Estimates, from a fitted model

# ML-estimated room-temperature thermal conductivity [W/(m K)]; ML-estimated bulk modulus K [GPa]
rhombohedral Tl₂NaI₃ (R-3) | 0.29 15.5
Mn₅LiH₅O₄ | 3.6 69
cubic Cd₀.₈₂Mn₀.₁₈Se (F-43m) | 2.7 53
BiMgRb | 2.6 22.8
Ca(HSe)2 | 4.2 20.3
HoAgAs2 | 17 85
Al₅Nd₃O₁₂ | 8 177
Ti₂In₂O₇ | 2.5 207
Al1.21Sc0.79Se3 | 1.7 46.8
Cu₂GeTe₂Se₉ | 0.8 27.4
Mg2Ge0.03C0.97 | 12 96
GeB₄S₇ | 4.5 41.4
cubic Mg₂Ge₀.₁₄Si₀.₈₆ (Fm-3m) | 4.3 55
WInN₃ | 10 103
NbSe₁.₃₃S₀.₆₇ | 4.7 47.1
CePSe₂O | 1.2 50